Machine-learning estimates, not calculations

formula; functional; interface separation energy [J/m²]
P21/m ZrTe3(001) on P63/mmc Ta2AlC(0001); estimated r²SCAN+rVV10; 2.09
Pnma SrCaGe(001) grown on Pnma MoO3(100); estimated r²SCAN+rVV10; 2.19